trigonal LiCaAcH6 (P321) was studied in ML-r2SCAN+rVV10, where its estimated bandgap energy equals 3.09 eV.

Within ML-r2SCAN+rVV10 with HSE06 band edges, Si on the Al site (SiAl) in tetragonal AgCd2AlTe4 (I-42m) (remark: further charges may be stable) is found to have an acceptor ionization energy (0/-) of 1.60 eV.

the interface between Cu2Sb and Ge(110) was studied in ML-r2SCAN meta-GGA, where its energy per unit interface area equals 0.61 J/m².

orthorhombic Nb5As2P2Pt4 (Cmcm) was studied in ML-r2SCAN meta-GGA, where its estimated bandgap energy equals 0.00 eV.

TiAl(101) on top of rock salt-structured NbC(001) was studied in ML-r2SCAN+rVV10 (remark: this method failed a lab check), where its work of separation equals 2.80 J/m².

orthorhombic Ta2NHTe2 (Imm2) was studied in ML-HSE06 hybrid DFT, where its estimated bandgap energy equals 0.46 eV.

Within ML-HSE06 hybrid DFT, trigonal Sr2TiNb2WO12 (P3) is found to have a static dielectric constant κ of 17.8.

the (110) orthorhombic CaGe3Te4 surface (Pmn21) (from the bulk band edges) was studied in ML-r2SCAN+rVV10, where its E_vac − E_VBM equals 4.69 eV.

Within ML-DD-RSH-CAM, In on the Zn site (InZn) in monoclinic ZnAlThN3 (Cc) (remark: further charges may be stable) is found to have an acceptor ionization energy (0/-) of 3.39 eV.

Cd3Lu7Cl16 (Pm) was studied in ML-r2SCAN meta-GGA, where its r2SCAN high-frequency relative permittivity equals 4.74.

the (0001) hexagonal Ti4AlN2 surface (P63/mmc) was studied in ML-r2SCAN meta-GGA, where its surface energy γ equals 2.26 J/m².

pyrochlore Gd2Sn2O7 was studied in ML-r2SCAN+U (remark: without LO-TO splitting), where its maximum zone-center phonon frequency (no LO-TO splitting) equals 734 1/cm.